Learned estimates of DFT results for materials that may not exist (not calculations):

We ran ML-DFT (r2SCAN) on amorphous Sb35Ge13Te52 (remark: a learned potential made the glass) and found that its ε(0) is 41.7.
When Si23.6Sr9.1Hf3.6O63.6 glass is calculated with ML-DFT (r2SCAN) (remark: a learned potential made the glass), the ε(0) is 7.46.
We ran ML-DFT (r2SCAN) on Ta20.1Hf5.4Ti4.5O70 glass (remark: a learned potential made the glass) and found that its ε(0) is 19.5.
When Ba18.2Ti10.6Nb9.1O62.1 glass is calculated with ML-DFT (r2SCAN) (remark: a learned potential made the glass), the ε(0) is 15.8.
We ran ML-DFT (r2SCAN) on amorphous Ge45Si11As8Se36 (remark: a learned potential made the glass) and found that its ε(0) is 17.2.
We ran ML-DFT (r2SCAN) on Al27.7Hf6.4Nb3.4O62.6 glass (remark: a learned potential made the glass) and found that its ε(0) is 11.8.
We ran ML-DFT (r2SCAN) on amorphous Nb74Y26 oxide (remark: a learned potential made the glass) and found that its ε(0) is 22.0.
We ran ML-DFT (r2SCAN) on amorphous Zr58Fe42 oxide (remark: a learned potential made the glass) and found that its ε(0) is 21.0.
When La25.4Ta13.1O43.1N18.5 glass is calculated with ML-DFT (r2SCAN) (remark: a learned potential made the glass), the ε(0) is 24.6.
When Ba19.7B13.5Hf7.6Bi4O43N12.1 glass is calculated with ML-DFT (r2SCAN) (remark: a learned potential made the glass), the ε(0) is 13.4.
We ran ML-DFT (r2SCAN) on amorphous Ta44Ti28Mo14Nb14 oxide (remark: a learned potential made the glass) and found that its ε(0) is 21.4.
When amorphous Sn71Al18Zn11 oxide is calculated with ML-DFT (r2SCAN) (remark: a learned potential made the glass), the ε(0) is 13.8.